- MoRh2Pt (Immm): ML-DFT (r2SCAN) free-carrier plasma frequency 5.53 eV
- Cs2PdWO6 (P-3m1): ML-hybrid DFT (HSE06) predicted bandgap energy 3.74 eV
- Sr3CuRhO6 (R-3c): ML-r2SCAN+U bulk modulus 117 GPa
- Se<sub>4</sub>Tl<sub>2</sub>W (C2, no. 5), Tl-site Sn (SnTl): an ML model of the study of a defect (r2SCAN+rVV10, against HSE06's band edges, with one trapped carrier's self-interaction removed) (remark: further charges may be stable) E<sub>f</sub>(defect) at E<sub>F</sub> = (E<sub>V</sub> + E<sub>C</sub>)/2 for the most favorable chemical potentials 0.82 eV
- Cu₂RbBS₄ (I-4, tetragonal), interchange of one B atom and one Rb atom, charge: 0: ML-DFT (r2SCAN) close anti-site pair energy 4.00 eV
- AuPt<sub>4</sub>Se<sub>8</sub> (F-43m, no. 216), (331)-oriented surface: ML-DFT (r2SCAN) specific surface energy 0.46 J/m²
- melt-quenched amorphous Zr-Si-P-O (cation ratio Zr:Si:P = 66:19:15): ML-r2SCAN+rVV10 (remark: a learned potential made the glass) formation energy -3.33 eV atom⁻¹
- BaCa<sub>2</sub>NiSr (P4/mmm, no. 123): ML-DFT (r2SCAN) E<sub>form</sub> 0.04 eV atom⁻¹
- Ge<sub>3</sub>Ru<sub>2</sub> (I4/mmm, no. 139), (103)-oriented surface: ML-DFT (r2SCAN) WF 4.65 eV
- BaTiO<sub>3</sub>/LaGaO<sub>3</sub> heterojunction on a (001) NdScO<sub>3</sub> substrate: an ML model of a dielectric-dependent hybrid with spin–orbit coupling (remark: this method failed a lab check) conduction-band offset (LaGaO<sub>3</sub> minus BaTiO<sub>3</sub>) 1.99 eV
- melt-quenched amorphous Hf-Mg-Ge-O (cation ratio Hf:Mg:Ge = 64:19:17): ML-r2SCAN+rVV10 (remark: a learned potential made the glass) mass density 7.76 g/cm^3
- As<sub>3</sub>GeNa<sub>5</sub> (Pnma, no. 62), (100)-oriented surface: ML-r2SCAN+rVV10 specific surface energy 0.43 J/m²
- monolayer ZrNCl on a WSi<sub>2</sub>(110) electrode: ML-r2SCAN+rVV10 ideal work of separation (unrelaxed) 0.38 J/m²
- melt-quenched amorphous lanthanum-arsenic-tellurium-sulfur (24 at.% La, 11 at.% As, 24 at.% Te and 41 at.% S): ML-r2SCAN+rVV10 (remark: a learned potential made the glass) modulus of elasticity 32.6 GPa
- Pt3Sn(111) on TiO2(101) (anatase structure): ML-r2SCAN+rVV10 (remark: this method failed a lab check) reversible work per unit area to separate the interface into two free surfaces 0.72 J/m²
- CdGa<sub>2</sub>S<sub>4</sub> (cadmium thiogallate) (Fd-3m, no. 227): ML-DFT (r2SCAN) static k value 14.6
- GaSb<sub>0.875</sub>As<sub>0.125</sub>/AlSb<sub>0.5</sub>As<sub>0.5</sub> heterojunction on a (110) InAs substrate: ML-HSE06 with spin–orbit coupling (remark: this method failed a lab check) conduction-band offset (AlAs<sub>0.5</sub>Sb<sub>0.5</sub> minus GaAs<sub>0.125</sub>Sb<sub>0.875</sub>) 0.38 eV
- Ba<sub>2</sub>Cu<sub>2</sub>Ge<sub>3</sub> (Cmcm, no. 63): ML-DFT (r2SCAN) free-carrier plasma frequency 2.69 eV
- Cu<sub>5</sub>Rh<sub>3</sub> (P4/mmm, no. 123), (112)-oriented surface: ML-DFT (r2SCAN) WF 4.87 eV
- AsBa<sub>3</sub>N (P6<sub>3</sub>/mmc, no. 194), Ba-site La (LaBa): ML-hybrid DFT (HSE06) (remark: further charges may be stable) E(0/+1) - E<sub>VBM</sub> 1.43 eV
- hexagonal AlN(11-20) contacted by MAX-phase Ti<sub>2</sub>AlN(0001): ML-r2SCAN+rVV10 with HSE06 band edges (remark: this method failed a lab check) Schottky barrier to the conduction band 2.18 eV
- Mg4Ge2O3 (Imma): ML-r2SCAN+rVV10 predicted bandgap energy 0.00 eV
- Mg2Zn2Ga2Ge2O11 (P21/c), Zn vacancy: ML-hybrid DFT (HSE06) (remark: further charges may be stable) E(0/+1) - E<sub>VBM</sub> 0.82 eV
- trigonal ZrS<sub>2</sub>(0001) on top of half-Heusler ZrCoBi(100): ML-r2SCAN+rVV10 with HSE06 band edges valence-band offset (ZrS<sub>2</sub> minus ZrCoBi) -0.70 eV